Crystal & Symmetry & Functional & Vibrational free energy (50 K) [meV/atom] \\
\hline
Cs4MnAs2S8 & P-1 & ML-r²SCAN+rVV10 & 29.3 \\
BaSrBeAs₂ & No. 36 & ML-r²SCAN+rVV10 & 31.0 \\
KMg₂Br₅ & No. 140 & ML-r²SCAN+rVV10 & 22.5 \\
Cu(AsF₆)F & No. 74 & ML-r2SCAN & 60.3 \\